Values estimated by a neural network for known or invented materials (not calculations).

Compound	Symmetry	Functional	Predicted band-gap energy [eV]
LaPO4	I4_1/a	ML-HSE06	7.14
Pd2Ba3S	Pmmn	ML-HSE06	0.00
ZrTi2V10ZnFe4	P-6m2	ML-HSE06	0.00
UZrMg4K3S10	C2/m	ML-HSE06	2.49
IrK3H6	Fm-3m	ML-HSE06	4.57
HgLi2GeTeS3	P1	ML-HSE06	2.51
Nb2O9Si2	C2/m	ML-HSEsol	4.58
HfLa2O4	P3m1	ML-HSE06	0.20
KSbSe2	R-3m	ML-QSGW	1.71
PtCa3AgO6	R-3c	ML-HSE06	0.04
Sc3SbS3	I4_132	ML-HSE06	0.36
HfK2O3	P-1	ML-DD-r2SCANH with spin-orbit coupling	6.98
Al15AgO24	R3	ML-HSE06	2.22
Pd2RhIr3	Cmcm	ML-HSE06	0.00
HfZnN2	P3m1	an ML model of an optimally tuned hybrid with spin-orbit coupling	3.37
NpBaRb2S4	P2/m	ML-HSE06	2.29
Sr4TiVO6	R-3	ML-HSE06	1.52
Hf14H20MgO2	Fdd2	ML-HSE06	0.00
Pb2TiO3	P-3	ML-HSE06	0.00
FeHgF5	P-1	ML-HSE06	4.05
Ca4Mg3Te7	P2_1	ML-G0W0 with spin-orbit coupling	3.36
AgMg2InS4	P21	ML-DD-RSH-CAM with spin-orbit coupling	3.72
Ac2GeP3Br	Cmmm	ML-HSE06	0.21
MgFePd3Os2Ge2Ag7	P-1	ML-HSE06	0.00